formula & symmetry & functional & electronic permittivity \\
\hline
NaGeTe$_2$ & P-1, #2 & ML-r2SCAN and r2SCAN+rVV10 & 7.78 \\
Ag$_2$S$_3$ & P-4m2, #115 & ML-r2SCAN and HSE06 & 5.94 \\
YGa$_3$O$_6$ & P2$_1$/m, #11 & ML-hybrid DFT (HSE06) & 3.81 \\
BiMg$_7$AlTe$_7$ & R3m, #160 & ML-DFT (r2SCAN) & 5.87 \\